Surrogate-model predictions

Cu$_3$Ge(001)/NaH(100) by estimated r2SCAN+rVV10 (remark: this method failed a lab check: work of separation) => work of separation 0.6 J/m²